# Learned estimates of DFT results for known or invented materials

## Ba2ZnBi2 in Ibam, Bi_Ba defect
ML-DD-RSH-CAM results
remark: further charges may be stable
transition level above valence band (+1/0): 0.23 eV

## Dy3ScZn2Se8 in Pnna, Zn_Sc defect
ML-r²SCAN with HSE06 band edges results
remark: further charges may be stable; 4f levels left out
transition level above valence band (+1/0): 0.18 eV

## Cs3IO5 in Cmcm, F on O's site
ML-r²SCAN with HSE06 band edges results
remark: further charges may be stable
transition level above valence band (+1/0): 1.76 eV

## Li2ZnSnSe4 in I-42m, Zn_Li defect
ML-HSE results
remark: further charges may be stable
transition level above valence band (+1/0): 2.14 eV

## platinum pernitride in Pa-3, S_N defect
ML-DD-RSH-CAM results
remark: further charges may be stable
transition level above valence band (+1/0): 2.15 eV

## CaZrV2O8 in I-4m2, Nb_Zr defect
ML-HSE results
remark: further charges may be stable
transition level above valence band (+1/0): 3.12 eV

## RbTmO2 in R-3m, vanadium-on-Tm substitution
ML-DD-RSH-CAM results
remark: further charges may be stable; 4f levels left out
transition level above valence band (+1/0): 3.02 eV

## TeZr3O8 in P1, Ni_Te defect
ML-r²SCAN with HSE06 band edges results
remark: further charges may be stable
transition level above valence band (+1/0): 0.75 eV

## Mg30CdZnO32 in P4/mmm, v_Zn defect
ML-HSE results
remark: further charges may be stable
transition level above valence band (+1/0): 0.27 eV

## barium hexafluorophosphate in P1, v_F defect
ML-HSE results
remark: further charges may be stable
transition level above valence band (+1/0): 5.65 eV

## scandium niobate in C2/m, Cr_Nb defect
ML-HSE results
remark: further charges may be stable
transition level above valence band (+1/0): 1.45 eV

## MgHg2S3 in Cmc21, interstitial H
ML-DD-RSH-CAM results
remark: further charges may be stable
transition level above valence band (+1/0): 2.17 eV

## MgCd2ZnSe4 in I-4, Al_Mg defect
ML-HSE results
remark: further charges may be stable
transition level above valence band (+1/0): 2.23 eV

## SrTaAsO6 in P312, Sc_Sr defect
ML-HSE results
remark: further charges may be stable
transition level above valence band (+1/0): 3.97 eV

## Cs2KAs in F-43m, As_i defect
ML-r²SCAN with HSE06 band edges results
remark: further charges may be stable
transition level above valence band (+1/0): 0.50 eV

## MgO in Fm-3m, F on O's site
ML-r²SCAN with HSE06 band edges results
remark: further charges may be stable
transition level above valence band (+1/0): 6.38 eV

## magnesium titanate in R3c, vanadium-on-Mg substitution
ML-HSE results
remark: further charges may be stable
transition level above valence band (+1/0): 3.88 eV

## strontium nitrate in Pa-3, Cl_O defect
ML-HSE results
remark: further charges may be stable
transition level above valence band (+1/0): 2.33 eV

## aluminum nitride in P63mc, Si_Al defect
ML-PBE0 results
remark: further charges may be stable
transition level above valence band (+1/0): 5.78 eV

## Mg2Cd2TeS3 in C2, Ho_Cd defect
ML-r²SCAN+rVV10 with HSE06 band edges results
remark: further charges may be stable; 4f levels left out
transition level above valence band (+1/0): 2.57 eV

## BaB2Se4 in Cc, Br on Se's site
ML-r²SCAN+rVV10 with HSE06 band edges results
remark: further charges may be stable
transition level above valence band (+1/0): 2.23 eV

## Ba5V3CuO14F2 in P63/m, O_F defect
ML-r²SCAN with HSE06 band edges results
remark: further charges may be stable
transition level above valence band (+1/0): 0.58 eV

## Ag2Sc2TeS3 in C2, Te on S's site
ML-r²SCAN with HSE06 band edges results
remark: further charges may be stable
transition level above valence band (+1/0): 0.07 eV

## Cu2HgSiS4 in Pmn21, N on Si's site
ML-HSE results
remark: further charges may be stable
transition level above valence band (+1/0): 0.70 eV